Formula; Space group; Case; Functional; Result
Ta3Al2C(110) surface; P4132, cubic; -; an ML model of the study of adsorption in HSE06 (starting from r²SCAN's structures); hybrid-DFT (HSE06) adsorption energy for *H -1.35 eV
BaY2O2(001) surface; I4/mmm, tetragonal; -; ML-DFT-r2SCAN; r2SCAN-calculated hydrogen adsorption energy ΔE_H -0.87 eV
V6BeSi(312) surface; Pm-3, cubic; -; an ML model of the study of adsorption in HSE06 (starting from r²SCAN's structures); hybrid-DFT (HSE06) adsorption energy for *H -1.18 eV
Pb5V3O12F; P63/m; (10-10) surface; an ML model of the study of adsorption in HSE06 (starting from r²SCAN's structures); hybrid-DFT (HSE06) adsorption energy for *H 0.05 eV
Hf2NbB2(210) surface; P4/mbm, tetragonal; -; ML-RPBE; DFT (RPBE) adsorption energy for H* -1.06 eV
Ti15NbO32(100) surface; P-4m2, tetragonal; -; ML-RPBE; DFT (RPBE) adsorption energy for Cl* -1.34 eV
Mn2Ir3Al(111) surface; Cmmm, orthorhombic; -; an ML model of the study of adsorption in HSE06+D4 (starting from r²SCAN+rVV10's structures); O adsorption energy (HSE06+D4) -0.57 eV
InSbS3(20-1) surface; C2/m, monoclinic; -; ML-RPBE; DFT (RPBE) adsorption energy for H* 0.92 eV